According to ML-r2SCAN and HSE06, samarium manganese aluminum oxide (Sm₃MnAlO₇) [P6₃22, hexagonal] has a static dielectric constant of 18.7. According to ML-r2SCAN+rVV10, amorphous ZnO-doped GeO₂ (23 mol% ZnO) (remark: a learned potential made the glass) has a Young's modulus of 56 GPa. At the ML-r²SCAN level, calcium lutetium oxide (Ca₃Lu₄O₉) [R3, rhombohedral] (at 300 K) shows an isotopically pure lattice thermal conductivity of 3.5 W/(m K). At the ML-r²SCAN level, a (100) slab of strontium zirconium tantalum oxide (Sr₈Zr₃Ta₄O₂₄) [I4/mmm, tetragonal] shows a surface energy of 1.23 J/m². According to ML-r²SCAN, a (010) slab of strontium titanium ruthenium oxide (SrTiRuO₆) [P2, monoclinic] has a surface energy of 0.63 J/m². According to ML-r²SCAN, the Co-Ba compound Co₂Ba₇ [Fmmm, orthorhombic] has a plasma frequency of 1.46 eV. According to ML-r²SCAN, the neutral silicon vacancy (V_Si) in zirconium scandium silicide (ZrScSi) [I4/mmm, tetragonal] (Si-rich) has a formation energy of 3.46 eV. At the ML-r²SCAN level, Na2TiN2 [P-3m1] shows an electronic permittivity of 7.07.